Estimates from a network trained on simulations for real and hypothetical materials (not simulated directly)

Crystal	Symmetry	Case	Method	Valence band maximum below the vacuum level [eV]
KSbF6 (potassium hexafluoroantimonate)	Fm-3m, No. 225	(2 1 1) surface, from the bulk band edges	ML-HSE06	11.39
Bi3AlHfB4O14 (0 0 1) surface	P1, No. 1	from the bulk band edges	ML-HSE06	6.34